Formula; Space group; Method; Resistivity times mean free path [×10⁻¹⁶ Ω m²]
CuMgLa; I-4, tetragonal; ML-r²SCAN; 21
In3La3Sc2; Pmmm, orthorhombic; ML-r²SCAN; 26
In7Ge3; C2/m, monoclinic; ML-r²SCAN; 15
Ni2PdLa; P3m1, trigonal; ML-r²SCAN; 16
SnPtPdSc; F-43m, cubic; ML-r²SCAN; 13
BeCo2; C2/m, monoclinic; ML-r²SCAN; 9
WSc3Te8; R-3m, rhombohedral; ML-r2SCAN+rVV10; 45
ZnCo2Zr2; R3m, rhombohedral; ML-r²SCAN; 20
TiAg6Zn; C2/m; ML-r²SCAN; 21
In2Zn3N4; P4_2/nmc, tetragonal; ML-r²SCAN; 458
LaScAs2; P4/mmm; ML-r²SCAN; 127
ZnRu2Mg; Fm-3m, cubic; ML-r²SCAN; 9
ScTa2Sn9; R-3m; ML-r²SCAN; 25
TiYSi; P4/nmm, tetragonal; ML-r²SCAN; 27
MgPd2PtO6; Cmmm; ML-r²SCAN; 252
Nb2TiCa6; C222; ML-r²SCAN; 36
Mn17Gd2As3; R-3m, rhombohedral; ML-r²SCAN; 43
YbBi3; Pm-3m; ML-r²SCAN; 18
Ga16In3LaRa8As12; C2, monoclinic; ML-r²SCAN; 123
Sn3La5O; P6_3/mcm, hexagonal; ML-r²SCAN; 61
Mg7Ca3Sb4; C2/m, monoclinic; ML-r²SCAN; 59
Mg5Au5Y2; P1; ML-r²SCAN; 18
Y6V5Ta; Cmmm, orthorhombic; ML-r²SCAN; 31
Zr4Pd7Sc; P-3m1, trigonal; ML-r²SCAN; 19